At the ML-r²SCAN + SOC level, BiGaTe3 [Ama2] shows a conduction spin splitting of 85 meV.
At the ML-r²SCAN + SOC level, BaAgScO3 [P21/m] shows a conduction spin splitting of 0 meV.
At the ML-r²SCAN + SOC level, KBi(NbO3)(PO4) [P21] shows a conduction spin splitting of 58 meV.
At the ML-r²SCAN + SOC level, CaB4O7 [C2/c] shows a conduction spin splitting of 0 meV.
According to ML-r²SCAN + SOC, CaCeAg2Br8 [P-1] has a conduction spin splitting of 0 meV.
At the ML-r²SCAN + SOC level, Ca4La2Zn3NCl2F15 [P21/c] shows a conduction spin splitting of 0 meV.
According to ML-r²SCAN + SOC, Cs2Ba3I8 [C2/m] has a conduction spin splitting of 0 meV.
At the ML-r²SCAN + SOC level, Ca2InYO5 [P63/mmc] shows a conduction spin splitting of 0 meV.
According to ML-r²SCAN + SOC, PaAsS4 [C2] has a conduction spin splitting of 18 meV.
At the ML-r²SCAN + SOC level, KCd2InSe4 [I-42m] shows a conduction spin splitting of 0 meV.
At the ML-r²SCAN + SOC level, TlCaSBr [P-31m] shows a conduction spin splitting of 0 meV.
At the ML-r²SCAN + SOC level, BiTaO4 [I41/amd] shows a conduction spin splitting of 0 meV.
At the ML-r²SCAN + SOC level, BaSeS3 [Pnma] shows a conduction spin splitting of 0 meV.
According to ML-r²SCAN + SOC, YbOI [Pmmn] has a conduction spin splitting of 0 meV.
According to ML-r²SCAN + SOC, SrAuScTe3 [Cmcm] has a conduction spin splitting of 0 meV.
According to ML-r²SCAN + SOC, CsK2InCl4 [P2/m] has a conduction spin splitting of 0 meV.